Estimated by a model fitted to DFT

When substitutional Sb on the C sublattice next to Sc replacing a Si atom in 3C-SiC is calculated with ML-estimated HSE06 (remark: shallow levels aren't counted), the ε(+1/0) referenced to the valence band edge is 0.5 eV.